ML-r²SCAN gives Si (111) with a ZrTe₃ overlayer an interface energy per unit area of 0.5 J/m^2.